Estimates for ideal, clean interfaces

Fm-3m TiC(100) on Fm-3m SnF3(100) by surrogate r2SCAN+rVV10 (remark: this method failed a lab check: work of separation) -> ideal work of separation 0.7 J/m2
Fm-3m Pt(110) on R-3m NaTmS2(10-14) by surrogate r2SCAN+rVV10 (remark: this method failed a lab check: work of separation) -> ideal work of separation 2.15 J/m2
MgMoN₂(0001)/hexagonal Si₃N₄(101̄0) stack by surrogate r2SCAN+rVV10 -> ideal work of separation 3.38 J/m2
CoSn(202̄1)/Ag₃Sn(100) stack by surrogate r2SCAN+rVV10 -> ideal work of separation 1.75 J/m2
VP(101̄0)/PbCl₂(100) stack by surrogate r2SCAN+rVV10 (remark: this method failed a lab check: work of separation) -> ideal work of separation 0.77 J/m2
HfRu(100)/MnO₂(100) stack by surrogate r2SCAN+rVV10 (remark: this method failed a lab check: work of separation) -> ideal work of separation 4.71 J/m2
Fm-3m TaC(100) on Immm Ti3B4(001) by surrogate r2SCAN+rVV10 -> ideal work of separation 4.89 J/m2
Ca(111)/HfMo₂(110) stack by surrogate r2SCAN+rVV10 -> ideal work of separation 2.23 J/m2
Fm-3m CaO(100) on P-31m SrSb2O6(10-12) by surrogate r2SCAN+rVV10 -> ideal work of separation 0.91 J/m2
Zn(0001)/Ni₂Ge(100) stack by surrogate r2SCAN+rVV10 -> ideal work of separation 2.29 J/m2
Co₂MnSi(110)/BaPdS₂(010) stack by surrogate r2SCAN+rVV10 (remark: this method failed a lab check: work of separation) -> ideal work of separation 1.46 J/m2
TiRe(100)/Ti₅Al₂C₃(0001) stack by surrogate r2SCAN+rVV10 -> ideal work of separation 5.05 J/m2
P-6m2 WC(11-20) on Pnma Ca2SiO4(010) by surrogate r2SCAN+rVV10 (remark: this method failed a lab check: work of separation) -> ideal work of separation 1.7 J/m2
P6/mmm LaCu2(10-11) on P-3m1 Ta2C(0001) by surrogate r2SCAN+rVV10 -> ideal work of separation 3.24 J/m2
Fd-3m LuIr2(110) on F-43m ZnTe(110) by surrogate r2SCAN+rVV10 (remark: this method failed a lab check: work of separation) -> ideal work of separation 2.01 J/m2
Cu(111) on Ni2B(112) (CuAl2 structure) by surrogate r2SCAN+rVV10 (remark: this method has passed no lab check, and failed one on pairs that react) -> ideal work of separation 3.56 J/m2
YRh₂(111)/ZrNi₃(0001) stack by surrogate r2SCAN+rVV10 -> ideal work of separation 3.92 J/m2
Mo₃Ga(111)/MgI₂(0001) stack by surrogate r2SCAN+rVV10 (remark: this method failed a lab check: work of separation) -> ideal work of separation 0.78 J/m2
VRh₃(100)/SnS₂(0001) stack by surrogate r2SCAN+rVV10 (remark: this method failed a lab check: work of separation) -> ideal work of separation 3.34 J/m2
Cu₂MgSiS₄(010)/SrS₂(100) stack by surrogate r2SCAN+rVV10 -> ideal work of separation 0.9 J/m2
CuMnAs(100)/Ru₅Si₃(100) stack by surrogate r2SCAN+rVV10 -> ideal work of separation 3.29 J/m2
Ag(111) on a KBr(110) (rock salt type) substrate by surrogate r2SCAN+rVV10 (remark: this method failed a lab check: a work of adhesion's change between two substrates) -> ideal work of separation 0.41 J/m2
Ge(111)/TlInTe₂(110) stack by surrogate r2SCAN+rVV10 -> ideal work of separation 1.17 J/m2
cubic La(100)/SrTa₂O₆(100) stack by surrogate r2SCAN+rVV10 (remark: this method failed a lab check: work of separation) -> ideal work of separation 1.59 J/m2
F-43m ScPdSb(110) on P-3m1 HfS2(0001) by surrogate r2SCAN+rVV10 -> ideal work of separation 0.73 J/m2
Pm-3m ThRh3(111) on R-3m As(0001) by surrogate r2SCAN+rVV10 -> ideal work of separation 2.36 J/m2
NbAu₂(112̄0)/Mo₃Ge(100) stack by surrogate r2SCAN+rVV10 -> ideal work of separation 3.81 J/m2
cubic TaN(100)/Bi(0001) stack by surrogate r2SCAN+rVV10 -> ideal work of separation 0.91 J/m2
hexagonal NbN(101̄0)/MgGeP₂(101) stack by surrogate r2SCAN+rVV10 (remark: this method failed a lab check: work of separation) -> ideal work of separation 1.18 J/m2
Ti(0001)/K₂PdCl₄(001) stack by surrogate r2SCAN+rVV10 (remark: this method failed a lab check: work of separation) -> ideal work of separation 2.37 J/m2
Pr₂O₂S(011̄1)/orthorhombic BaTiO₃(100) stack by surrogate r2SCAN+rVV10 -> ideal work of separation 1.69 J/m2
Nb₃Pt(100)/Cu(110) stack by surrogate r2SCAN+rVV10 -> ideal work of separation 3.81 J/m2